compound & symmetry & method & remark & result \\
\hline
MnRh7 & Fm-3m & ML-r2SCAN meta-GGA & - & estimated band gap 0.00 eV \\
amorphous SiO2/HfO2 with an oxide layer of 75% V and 25% P & - & ML-r2SCAN meta-GGA & a learned potential made the glass; this method failed a lab check; the HfO2 is largely crystalline & threshold shift -0.303 V \\
AlGaN$_2$ (000$\bar{1}$)–Ni$_2$B interface & - & ML-r2SCAN meta-GGA & - & interface energy 2.29 J/m² \\
In(101) on SnO2(100) (rutile structure) & - & ML-r2SCAN+rVV10 & this method failed a lab check & work of separation 0.90 J/m² \\
PbSnO$_3$–SrZr$_x$Ti$_{1-x}$O$_3$ (x = 0.25) heterointerface on Sr$_{0.5}$Ca$_{0.5}$Hf$_{0.25}$Sn$_{0.75}$O$_3$(001) & - & an ML model of a dielectric-dependent hybrid+SOC & this method failed a lab check & electron barrier from the first layer into the second 0.01 eV \\
Pt(001) on Mo-ended SrMoO3(001) (cubic perovskite structure) & - & ML-r2SCAN+rVV10 & this method failed a lab check & work of separation 2.65 J/m² \\
Fm-3m LuS(100) on P4/nmm CaHCl(001) & - & ML-r2SCAN+rVV10 & this method failed a lab check & work of separation 0.35 J/m² \\
amorphous Sb35As8Se57 & - & ML-r2SCAN+rVV10 & a learned potential made the glass & formation energy -0.15 eV/atom \\